Approximate values: calculated results with some random noise added.

The predicted conduction-band edge of GeBi<sub>2</sub>Te<sub>4</sub> above that of Cu<sub>2</sub>WS<sub>4</sub> for a vertical GeBi<sub>2</sub>Te<sub>4</sub>/Cu<sub>2</sub>WS<sub>4</sub> heterostructure of monolayers, using approximate r²SCAN+rVV10 with HSE06 band edges, is -1.0 eV.
Approximate r2SCAN meta-GGA | Mg replacing Ge or Si at the interface between Si<sub>0.5</sub>Ge<sub>0.5</sub> and the Si(001) substrate (1.69 x 10^14 cm^-2) (remark: the alloy is an ordered stand-in) | impurity energy at the interface relative to the Si interior | -0.4 eV
Approximate HSE06 hybrid DFT three-dimensional migration energy for N migration by the interstitial mechanism in AlAs (F-43m, zinc-blende, charge -1): about 1.75 eV.
Here the valence-band edge of MoSeS above that of PdS<sub>2</sub> for PdS2 on MoSeS (remark: this method failed a lab check: barrier for holes) is given by approximate r²SCAN+rVV10 with HSE06 band edges as -0.38 eV.
Estimated valence-band edge of Pb<sub>2</sub>O<sub>3</sub> above that of GaAs for the Pb<sub>2</sub>O<sub>3</sub>(100) [P2<sub>1</sub>/c]/GaAs(110) [F-43m] heterojunction (approximate r²SCAN+rVV10 with HSE06 band edges): -0.5 eV.
Property: interfacial segregation energy relative to bulk Si<sub>0.75</sub>Ge<sub>0.25</sub>; system: the Si/Si<sub>0.75</sub>Ge<sub>0.25</sub>(001) heterostructure with Pb replacing an interfacial Ge or Si atom (0.83 x 10^14 cm^-2) (remark: the alloy is an ordered stand-in); approximate r2SCAN meta-GGA value: -0.01 eV.
The table lists the approximate HSE06 hybrid DFT pairing energy for neutral defects (positive = bound) for Si on Zr's site next to a vacancy of Zr in monoclinic ZrO2 (P21/c) (remark: the host may rearrange around Si_Zr–v_Zr(0); the host may rearrange around v_Zr(0); v_Zr can rearrange into a lower defect) as about 1.23 eV.
For the vacancy-F pair (VO–FO) in alpha-Al<sub>2</sub>O<sub>3</sub> (No. 167), the pairing energy for (F<sub>O</sub>–Va<sub>O</sub>)<sup>+3</sup> formed from F<sub>O</sub><sup>+1</sup> + Va<sub>O</sub><sup>+2</sup> (positive = bound) at the approximate PBE0 level of theory is about -0.7 eV.
The entry for the graphite–α-In<sub>2</sub>Se<sub>3</sub> monolayer (tetrahedral In down) interface records the approximate r²SCAN+rVV10 unrelaxed separation energy per unit area as about 0.05 J/m^2.
The approximate HSE06 hybrid DFT value of the metastable E<sub>CBM</sub> - E(+1/0) for F incorporated on the O sublattice (FO) in HfO<sub>2</sub> (No. 29) is 0.3 eV.
When the La<sub>2</sub>Hf<sub>2</sub>O<sub>7</sub>(110) [Fd-3m]/Ga<sub>2</sub>Se<sub>3</sub>(010) [Cc] heterojunction is treated with approximate r²SCAN+rVV10 with HSE06 band edges, the valence-band edge of La<sub>2</sub>Hf<sub>2</sub>O<sub>7</sub> above that of Ga<sub>2</sub>Se<sub>3</sub> is about -1.97 eV.
If approximate r2SCAN meta-GGA is used for diffusion of Cu-site Mg via Cu vacancies in Cu, the resulting dopant–vacancy binding energy (positive for a bound pair) is about 0.20 eV.
The approximate r2SCAN meta-GGA value of the unrelaxed interfacial separation energy per unit area for the a-Al<sub>2</sub>O<sub>3</sub>/Pt<sub>3</sub>Sb interface (remark: a learned potential made the glass) is 0.03 J/m^2.
The approximate HSE06 hybrid DFT prediction for the E<sub>CBM</sub> - E(+1/0) of a N substitutional (NGe) in Ge is about 0.5 eV.
